Crystal  Space group  System  Method  Remark  Result
AuZn2Bi  P63/mmc  -  ML-r²SCAN  -  G 15 GPa
As2Se3  C2/m, No. 12  P_{As} defect, in the growth that favours it most  ML-r²SCAN+rVV10 with HSE06 band edges  further charges may be stable  formation energy (E_F = E_g/2) 0.1 eV
amorphous HfSiO4 with a CdHf metal gate, with 2 interfacial O atoms per nm²  -  -  ML-r²SCAN  a learned potential made the glass; this method failed a lab check  effective work function (EWF) 4.0 eV
silicon zinc boron tin oxide glass (Si0.57Zn0.18B0.14Sn0.11O1.75)  -  -  ML-r²SCAN  a learned potential made the glass  static relative permittivity 5.7
CaO  Fm-3m, No. 225  Y_{Ca} defect, in the growth that favours it most  ML-r²SCAN with HSE06 band edges  further charges may be stable  formation energy (E_F = E_g/2) -1.6 eV
BiCoC3O3  I41/amd  F on O's site  an ML model of the study of a defect (r²SCAN+rVV10, against HSE06's band edges)  further charges may be stable  defect formation energy (DFE) with E_F at the center of the band gap, under defect-favoring growth conditions 1.9 eV
aluminum strontium hafnium oxide glass (Al0.64Sr0.19Hf0.17O1.49)  -  -  ML-r²SCAN  a learned potential made the glass  static relative permittivity 11
I4_1/amd YSi2 (001)/P4/nmm PbClF (001) interface, fit 2  -  -  ML-r²SCAN+rVV10 with HSE06 band edges  this method failed a lab check  E_c − E_F at the interface 0.8 eV
Ag in contact with GaSb (110)  -  -  ML-r²SCAN  -  energy per unit interface area 0.7 J m-2
Mn15Os7Pd6Pt5  Immm  (101) surface  ML-r²SCAN  -  WF 4.4 eV
KCdBiSO3F7  P2_1/c, No. 14  -  ML-HSE06  -  estimated E_gap 3.2 eV
Pb (001)/α-cristobalite-type SiO2 (111) stack  -  -  ML-r²SCAN+rVV10  this method failed a lab check  ideal work of separation 0.4 J m-2
Rb2BaMg2Te4  C2/m, No. 12  -  ML-r²SCAN+rVV10  -  m_e* 0.4 m_e
MgFeGaSe4  I-4, No. 82  -  ML-r²SCAN and r²SCAN+rVV10  -  high-frequency dielectric constant 6.7
LaCeCoNi2S7  P-6c2  -  ML-r²SCAN  -  estimated E_gap 0.0 eV
RbGaS3  P2_1/c, No. 14  -  ML-r²SCAN and r²SCAN+rVV10  -  ε(0) 8
MgNi2In  Fm-3m  neutral In vacancy, In-rich  ML-r²SCAN  -  energy of formation 2.1 eV
Sm3InC(100)  Pm-3m, No. 221  -  ML-RPBE  -  ΔE_N (RPBE) -1.9 eV
TiCo2Ga in contact with InAlAs2 (110)  -  -  ML-r²SCAN  -  energy per unit interface area 1.2 J m-2
MnGa6(110)  Cmcm, No. 63  -  ML-RPBE  -  ΔE_N (RPBE) 0.3 eV
PbHfO3/KTaxSb1−xO3 (x = 0.5) interface on a (001) PbSnO3 substrate  -  -  an ML model of a dielectric-dependent hybrid + SOC  this method failed a lab check  valence band offset ΔE_v (positive if lower in KTa0.5Sb0.5O3) 1.1 eV
(La0.7Ga0.3)2O3 glass  -  -  ML-r²SCAN+rVV10  a learned potential made the glass  density 6.0 g/cm3
Pm-3m LaPb3 (110) on top of Im-3m W (110)  -  -  ML-r²SCAN+rVV10  this method failed a lab check  ideal work of separation 2.5 J m-2
Hf2ZnBi3(10-10)  P6_3/mmc, No. 194  -  ML-r²SCAN  -  WF 4.2 eV